ML estimates (not first-principles results)

crystal  functional  remark  n-type Schottky barrier [eV]
Rh(110) contact to 1L SnSe  ML-r²SCAN+rVV10 with HSE06 band edges  this method failed a lab check  0.58